Estimates for ideal, clean interfaces

Calculations on a Pm-3m HfRu(111)/Ibam Ba2ZnAs2(110) stack with ML-r2SCAN+rVV10 (remark: this method failed a lab check: work of separation) yield a work of separation of 1.6 J/m^2.